Rough figures, taken from calculations and perturbed at random

low quartz (SiO2), Zr on the Si sublattice directly beside substitutional Zr on the Si site / approximate HSE06 / binding energy at E_F = mid-gap -0.01 eV
HfO2 (Pca21), complex of fluorine substituting for oxygen and a Sc_Hf substitution / approximate HSE06 / fixed-charge binding energy for F_O(-1) + Sc_Hf(-1) → F_O–Sc_Hf(-2) -0.04 eV
rhombohedral LaAlO3 (R-3c), substitutional F on the O site adjacent to a single Mg atom replacing Al / approximate HSE06 / pair binding energy at total charge +2 0.07 eV
diamond-cubic Ge (Fd-3m), complex of C in place of one Ge atom and the Ge vacancy / approximate HSE06 / binding energy (positive if they attract) (C_Ge(0) + v_Ge(-3) → C_Ge–v_Ge(-3)) 0.16 eV
β-Si3N4, Ge substituting for Si paired with a vacancy on the Si site / approximate HSE06 (remark: Ge_Si–v_Si can rearrange into a lower defect; v_Si can rearrange into a lower defect) / binding energy of the complex formed via Ge_Si(0) + v_Si(-2) → Ge_Si–v_Si(-2) 0.07 eV
crystalline InGaZnO4, with Ga and Zn ordered in rows, W on In's site next to interstitial O / approximate HSE06 (remark: W_In(+3) may not be converged) / binding energy (positive if they attract) (Fermi level at the valence band's top) -0.57 eV
4H-SiC, P in place of one C atom beside substitutional B on the C sublattice / approximate HSE06 / association energy for B_C(-1) + P_C(+1) → B_C–P_C(0) 0.34 eV
zinc-blende GaAs (F-43m), single Be atom replacing Ga adjacent to the As monovacancy / approximate HSE06 (remark: the host may rearrange around Be_Ga–v_As(-2); v_As can rearrange into a lower defect) / binding energy (attraction positive) for Be_Ga(-1) + v_As(-1) → Be_Ga–v_As(-2) -0.11 eV
2H-WSe2 (P63/mmc), O on Se's site next to P on Se's site / approximate HSE06 / fixed-charge binding energy for O_Se(0) + P_Se(-1) → O_Se–P_Se(-1) 0.19 eV
monoclinic ZrO2, silicon on the zirconium site beside aluminum in place of one zirconium atom / approximate HSE06 (remark: the host may rearrange around Al_Zr–Si_Zr(+1); the host may rearrange around Al_Zr–Si_Zr(+2)) / energy of the +2/+1 transition above the valence band top 0.24 eV
molybdenite (MoS2) (P63/mmc), Nb substituting for Mo paired with an O_S substitution / approximate HSE06 / complex binding energy for total charge -1 0.27 eV
SnO2 (P42/mnm), Sr on Sn moving with a neighbouring V_Sn carrying total charge -6, rutile / approximate r2SCAN (remark: The guest and the vacancy have formal charges of one sign, so they may repel, and be kept together only by the definition) / migration barrier (in all three dimensions) 2.82 eV